Task: estimate the ML-r²SCAN with HSE06 band edges result for YSn3 on N-terminated diamond(111) (remark: this method failed a lab check).
Answer: electron barrier 0.93 eV

Q: What does ML-r²SCAN with HSE06 band edges give for GaSb(110) with a PdSn overlayer (remark: this method failed a lab check)?
A: The electron barrier is 0.40 eV.

Q: What does ML-r²SCAN with HSE06 band edges give for ZrGa2 on Si(001) (remark: this method failed a lab check)?
A: The electron barrier is 0.23 eV.

Task: estimate the ML-r²SCAN with HSE06 band edges result for ZnO(0001) with a Mo8P5 overlayer (remark: this method failed a lab check).
Answer: electron barrier -0.17 eV

Q: What does ML-r²SCAN with HSE06 band edges give for GaN(0001) with a Be2Fe overlayer (remark: this method failed a lab check)?
A: The electron barrier is 0.34 eV.

Q: What does ML-r²SCAN with HSE06 band edges give for AlN(0001) with a CaAg overlayer (remark: this method failed a lab check)?
A: The electron barrier is 2.25 eV.

Q: What does ML-r²SCAN with HSE06 band edges give for c-BN(001) with a Ni2B overlayer (remark: this method failed a lab check)?
A: The electron barrier is 3.18 eV.

Task: estimate the ML-r²SCAN with HSE06 band edges result for AlAs(110) with a La3Se4 overlayer (remark: this method failed a lab check).
Answer: electron barrier 0.80 eV